Estimates for ideal, clean interfaces

{"formula": "Mo2C(101) [Pbcn] on MnBi(10-10) [P63/mmc]", "xc": "estimated r²SCAN+rVV10", "ideal work of separation (W_sep) [J m-2]": 2.56}
{"formula": "P-3m1 MgBr2(0001) on C2/c Bi2Ti4O11(201)", "xc": "estimated r²SCAN+rVV10", "ideal work of separation (W_sep) [J m-2]": 0.2}
{"formula": "Fe2B(101) [I4/mcm] on Ag(111) [Fm-3m]", "xc": "estimated r²SCAN+rVV10", "ideal work of separation (W_sep) [J m-2]": 2.32}
{"formula": "Mg(0001) [P63/mmc] on ZrOS(100) [P213]", "xc": "estimated r²SCAN+rVV10", "remark": "this method failed a lab check: work of separation", "ideal work of separation (W_sep) [J m-2]": 1.3}
{"formula": "SrPd5(10-10) [P6/mmm] on TaB(010) [Cmcm]", "xc": "estimated r²SCAN+rVV10", "ideal work of separation (W_sep) [J m-2]": 4.95}
{"formula": "Ag(110) [Fm-3m] on PbClF(001) [P4/nmm]", "xc": "estimated r²SCAN+rVV10", "remark": "this method failed a lab check: work of separation", "ideal work of separation (W_sep) [J m-2]": 0.45}
{"formula": "P4/nmm LaSF(101) on R-3m SrCN2(01-12)", "xc": "estimated r²SCAN+rVV10", "ideal work of separation (W_sep) [J m-2]": 0.97}
{"formula": "R-3m RbLaSe2(10-14) on Imm2 SrSi6N8(100)", "xc": "estimated r²SCAN+rVV10", "ideal work of separation (W_sep) [J m-2]": 1.66}